Q: What does ML-r2SCAN+rVV10 give for Fm-3m PrH2(111) on P-62m Pd2Si(0001) (remark: this method failed a lab check)?
A: The work per unit area to separate the interface into two free surfaces is 2.24 J m⁻².

Task: estimate the ML-r²SCAN result for crystalline RuTi/a-ZrO<sub>2</sub> (remark: a learned potential made the glass).
Answer: work of separation with slabs frozen at the interface geometry 3.98 J m⁻²

Q: What does ML-r2SCAN with HSE06 band edges give for Al on Be's site in CdBeSe2 (Pna21) (remark: further charges may be stable)?
A: The (+1/0) level relative to the valence band maximum is 2.81 eV.

Q: What does ML-GGA-PBEsol give for the (10-1) facet of SrMg<sub>9</sub>Zn<sub>3</sub> (C2/m, no. 12)?
A: The surface energy σ is 0.83 J m⁻².

Q: What does ML-r²SCAN give for Ta in Ti at 900 K?
A: The grain boundary segregation free energy is -0.20 eV.

Q: What does ML-r²SCAN give for Nb<sub>2</sub>Tl<sub>3</sub>Pd<sub>19</sub> (Cm, no. 8)?
A: The modulus of elasticity in shear is 54 GPa.

Task: estimate the ML-r²SCAN result for KTb2CuS4 (Cmcm) (at 300 K).
Answer: κ<sub>lat</sub> without phonon-isotope scattering 2.92 W/(m·K)

Task: estimate the ML-r2SCAN+rVV10 result for melt-quenched amorphous aluminum calcium tantalum oxide (Ca/(Al+Ca+Ta) = 0.38, Ta/(Al+Ca+Ta) = 0.06) (remark: a learned potential made the glass).
Answer: E-modulus 99 GPa

Task: estimate the ML-r2SCAN with HSE06 band edges result for a Ta<sub>3</sub>Sn/AlSb (001) stack (remark: this method failed a lab check).
Answer: barrier height Φ<sub>Bn</sub> 1.02 eV

Task: estimate the ML-r²SCAN result for Zr<sub>5</sub>Zn<sub>2</sub>Sn<sub>4</sub>Au<sub>5</sub> (P4/mbm, no. 127).
Answer: heat of formation -0.50 eV per atom

Task: estimate the ML-r2SCAN+rVV10 with HSE06 band edges result for ML ZrNCl contacted by PtTe (remark: this method failed a lab check).
Answer: barrier height Φ<sub>Bn</sub> 0.29 eV

Task: estimate the ML-HSE06 + SOC result for InP/Al0.125Ga0.875Sb on GaAs(110) (remark: this method failed a lab check).
Answer: conduction band discontinuity ΔE<sub>c</sub> (positive if higher in Al<sub>0.125</sub>Ga<sub>0.875</sub>Sb) 0.13 eV